Estimates for ideal, clean interfaces

Compound  Theory  Remark  Result
tetragonal CdSnAs<sub>2</sub>(110) with a tetragonal Sn(110) overlayer  ML-predicted r2SCAN+rVV10  this method failed a lab check: work of separation  work per unit area to separate the interface into two free surfaces 0.92 J/m²
orthorhombic Cr<sub>3</sub>C<sub>2</sub>(100) with a tetragonal Ta<sub>2</sub>B(001) overlayer  ML-predicted r2SCAN+rVV10  -  work per unit area to separate the interface into two free surfaces 5.27 J/m²
Pm-3m Ti3InN(100) on P-62m NaO(10-10)  ML-predicted r2SCAN+rVV10  this method failed a lab check: work of separation  work per unit area to separate the interface into two free surfaces 4.35 J/m²
trigonal AgScSe<sub>2</sub>(10-10) with a tetragonal ZrSiO<sub>4</sub>(100) overlayer  ML-predicted r2SCAN+rVV10  -  work per unit area to separate the interface into two free surfaces 0.47 J/m²
cubic HfW<sub>2</sub>(111) with a cubic HoTl(111) overlayer  ML-predicted r2SCAN+rVV10  -  work per unit area to separate the interface into two free surfaces 4 J/m²
cubic ThO<sub>2</sub>(110) with a tetragonal AlInAs<sub>2</sub>(112) [zincblende (110)] overlayer  ML-predicted r2SCAN+rVV10  -  work per unit area to separate the interface into two free surfaces 1.38 J/m²
Fm-3m Na2S(110) on Fm-3m BaSe(100)  ML-predicted r2SCAN+rVV10  -  work per unit area to separate the interface into two free surfaces 0.37 J/m²
Im-3m Ir3Ge7(110) on Pm-3m YZn(110)  ML-predicted r2SCAN+rVV10  -  work per unit area to separate the interface into two free surfaces 2.93 J/m²
rhombohedral GaF<sub>3</sub>(01-12) with an orthorhombic GdAlO<sub>3</sub>(100) overlayer  ML-predicted r2SCAN+rVV10  -  work per unit area to separate the interface into two free surfaces 2.11 J/m²
Fm-3m LaTe(100) on P-3m1 CaCd2As2(0001)  ML-predicted r2SCAN+rVV10  this method failed a lab check: work of separation  work per unit area to separate the interface into two free surfaces 0.75 J/m²
cubic Pt(100) with an orthorhombic Zr<sub>3</sub>AlN(010) overlayer  ML-predicted r2SCAN+rVV10  -  work per unit area to separate the interface into two free surfaces 6.18 J/m²
tetragonal MgF<sub>2</sub>(101) with a hexagonal SrAgP(10-12) overlayer  ML-predicted r2SCAN+rVV10  -  work per unit area to separate the interface into two free surfaces 0.77 J/m²
cubic HfRu(100) with a cubic TiC(100) overlayer  ML-predicted r2SCAN+rVV10  -  work per unit area to separate the interface into two free surfaces 3.51 J/m²
R-3m KDyS2(10-14) on F-43m AlAs(110)  ML-predicted r2SCAN+rVV10  -  work per unit area to separate the interface into two free surfaces 0.67 J/m²
trigonal PtTe<sub>2</sub>(0001) with a cubic VTc(110) overlayer  ML-predicted r2SCAN+rVV10  -  work per unit area to separate the interface into two free surfaces 2.06 J/m²
monoclinic HfS<sub>3</sub>(001) with a hexagonal YGa<sub>2</sub>(0001) overlayer  ML-predicted r2SCAN+rVV10  this method failed a lab check: work of separation  work per unit area to separate the interface into two free surfaces 2.75 J/m²
TaB(111) (CrB structure)/Ag(111) interface  ML-predicted r2SCAN+rVV10  this method has passed no lab check, and failed one on pairs that react  reversible work per unit area to separate the interface into two free surfaces 2.52 J/m²
P63/mcm Ta5N6(0001) on P4/mmm FeNi(101)  ML-predicted r2SCAN+rVV10  -  work per unit area to separate the interface into two free surfaces 3.06 J/m²
cubic CaS(100) with a hexagonal CdS(10-10) overlayer  ML-predicted r2SCAN+rVV10  -  work per unit area to separate the interface into two free surfaces 0.55 J/m²
hexagonal Be(0001) with a hexagonal C(0001) overlayer  ML-predicted r2SCAN+rVV10  -  work per unit area to separate the interface into two free surfaces 0.36 J/m²
P42/mnm Ti2N(210) on P4/mmm MnIr(101)  ML-predicted r2SCAN+rVV10  -  work per unit area to separate the interface into two free surfaces 3.84 J/m²
orthorhombic Sr<sub>2</sub>SnS<sub>4</sub>(100) with a monoclinic NbSb<sub>2</sub>(001) overlayer  ML-predicted r2SCAN+rVV10  this method failed a lab check: work of separation  work per unit area to separate the interface into two free surfaces 1.58 J/m²
cubic PdAs<sub>2</sub>(100) with an orthorhombic V<sub>3</sub>B<sub>4</sub>(001) overlayer  ML-predicted r2SCAN+rVV10  -  work per unit area to separate the interface into two free surfaces 3.22 J/m²
cubic LaNi<sub>2</sub>(110) with a rhombohedral PdCoO<sub>2</sub>(0001) overlayer  ML-predicted r2SCAN+rVV10  -  work per unit area to separate the interface into two free surfaces 4.59 J/m²